Machine-learning estimates for known or invented materials:

## MgIr (Pm3̄m), Mg_Ir + Ir_Mg antisite pair, charge: 0
ML-r2SCAN results
defect formation energy E_form of a closely spaced antisite pair: 1.40 eV

## trigonal Na₄Ti₅O₁₂
ML-r2SCAN+rVV10 results
hole effective mass: 4.5 m₀

## Ag (100) on a Hf (101̄0) substrate
ML-r2SCAN+rVV10 results
remark: this method failed a lab check
work of separation (WoS): 2.99 J m⁻²

## face-centered cubic elemental rhodium, single niobium impurity atom
ML-r2SCAN results
solution enthalpy referenced to the pure solute element: -2.01 eV

## amorphous Hf₂₇Mg₁₆.₆O₂₈.₂N₂₈.₂
ML-r2SCAN+rVV10 results
remark: a learned potential made the glass
formation energy E_f: -2.45 eV/atom

## barium nickel tantalate (Ba₃NiTa₂O₉) (P3̄m1)
ML-r2SCAN results
modulus of elasticity in shear: 87 GPa

## ScIr/O-terminated diamond (110) Schottky contact
ML-r2SCAN results
interface energy E_int: -3.09 J m⁻²

## AgGaCl4 (I-4), (001) surface
ML-r2SCAN+rVV10 results
surface energy γ: 0.18 J m⁻²

## amorphous S-Ge-Si (39 at.% Ge and 11 at.% Si, balance S)
ML-HSE06 results
remark: a learned potential made the glass
estimated bandgap without tail states: 2.19 eV

## V₃Si/β-Ga₂O₃ (2̄01) Schottky contact
ML-r2SCAN with HSE06 band edges results
remark: this method failed a lab check
E_c − E_F at the interface: -0.18 eV

## LaScSi₄CAs₆ (P1̄)
ML-r2SCAN results
hole effective mass: 0.68 m₀

## elemental antimony (Sb) (Fd3̄m), single niobium impurity atom
ML-r2SCAN results
solution enthalpy referenced to the pure solute element: 1.86 eV

## amorphous Si51Bi43Al6 oxynitride with 27% N
ML-r2SCAN+rVV10 results
remark: a learned potential made the glass
mass density ρ_m: 5.51 g cm⁻³

## amorphous Se₄S
an ML model of a learned potential results
ρ_mass: 3.67 g cm⁻³

## Ac₂NTe (P4/nmm)
ML-r2SCAN results
formation energy from the elements: -1.55 eV/atom

## NaLiMn(YS₃)(PS₄) (P2₁)
ML-r2SCAN+U results
hole effective mass: 5.5 m₀

## antimony sulfochloride (SbSCl) (P2₁/c)
ML-r2SCAN+rVV10 results
hole effective mass: 1.35 m₀

## Ti₃W gate electrode on Al₂O₃
ML-r2SCAN results
remark: a learned potential made the glass
rigid work of separation: 3.76 J m⁻²

## Ba₃Sc₄Se₉ (R3̄m), neutral point defect v_{Se}, Se-rich
ML-r2SCAN results
formation enthalpy: 3.65 eV

## amorphous Ge-S-Se-Si (34 at.% S, 14 at.% Se and 10 at.% Si, balance Ge)
ML-r2SCAN+D3 results
remark: a learned potential made the glass
estimated bandgap without tail states: 1.58 eV

## Na₂S₅ (110) on a Rb₂PbCl₆ (110) substrate
ML-r2SCAN+rVV10 results
remark: this method failed a lab check
work of separation (WoS): 0.38 J m⁻²

## La(SeO₃)F (P2₁/c)
ML-r2SCAN results
electron effective mass m*: 3.5 m₀

## IrGeSe (Pbca), temperature: 300
ML-r2SCAN results
isotopically pure average lattice thermal conductivity at room temperature (r2SCAN, BTE): 17.2 W m⁻¹ K⁻¹

## a-SiO₂/(P,Ce)O_x/a-HfO₂ (P:Ce = 75:25 in the interlayer)
ML-r2SCAN results
remark: a learned potential made the glass; this method failed a lab check; the HfO2 is largely crystalline
threshold-voltage change (ΔV_TH): -0.635 V

## Tl₂CuTeS₃ (P2₁/c)
ML-r2SCAN and r2SCAN+rVV10 results
high-frequency dielectric constant ε_∞: 11.9

## potassium astatide (KAt) (Cmcm)
ML-r2SCAN+rVV10 results
modulus of elasticity in shear: 6.4 GPa

## Na4CoPdO6 (C2)
ML-HSE06 results
estimated bandgap: 2.53 eV

## Sm₂In₃Sn₃ (Pmmm), (010) facet
ML-r2SCAN results
workfunction: 3.91 eV

## rock salt-type SrO (001) with an Os (0001) overlayer
ML-r2SCAN+rVV10 with HSE06 band edges results
E_c − E_F at the interface: 2.77 eV

## YbMgAu (Pnma), (010) facet
ML-r2SCAN results
surface energy γ: 1.00 J m⁻²

## PbZn₂SiN₄ (Pmn2₁), (010) facet
an ML model of the study of adsorption in HSE06 (starting from r2SCAN's structures) results
S adsorption energy (HSE06): 0.12 eV

## amorphous Ni-Fe-P (35 at.% Fe and 27 at.% P, balance Ni)
ML-r2SCAN results
remark: a learned potential made the glass; the modulus is about 15% above a fully relaxed glass's
Young modulus: 135 GPa